At the ML-r²SCAN+rVV10 level, ThNi2(0001) covered by NiTe2(0001), coincidence cell 2 (remark: this method failed a lab check) shows a work per unit area to separate the interface into two free surfaces of 2.22 J/m^2.

According to ML-r²SCAN+rVV10, Fm-3m Co(111) on P63/mmc Ru(0001), fit 3 (remark: this method failed a lab check) has a work per unit area to separate the interface into two free surfaces of 5.24 J/m^2.

At the ML-r²SCAN+rVV10 level, Ag(111) covered by Na(110) (remark: this method failed a lab check) shows a work per unit area to separate the interface into two free surfaces of 1.19 J/m^2.

According to ML-r²SCAN+rVV10, BeTe(100) covered by Pt(110), coincidence cell 2 (remark: this method failed a lab check) has a work per unit area to separate the interface into two free surfaces of 2.79 J/m^2.

At the ML-r²SCAN+rVV10 level, NiSb(10-10) covered by MgCl2(0001) (remark: this method failed a lab check) shows a work per unit area to separate the interface into two free surfaces of 0.21 J/m^2.

At the ML-r²SCAN+rVV10 level, WSe2(0001) covered by CdF2(110) (remark: this method failed a lab check) shows a work per unit area to separate the interface into two free surfaces of 0.41 J/m^2.

At the ML-r²SCAN+rVV10 level, P63/mmc Pm(0001) on P63mc CdS(10-10) (remark: this method failed a lab check) shows a work per unit area to separate the interface into two free surfaces of 2.07 J/m^2.

At the ML-r²SCAN+rVV10 level, C2/m CuAl(11-2) on Pbam Pb3O4(100) (remark: this method failed a lab check) shows a work per unit area to separate the interface into two free surfaces of 2.47 J/m^2.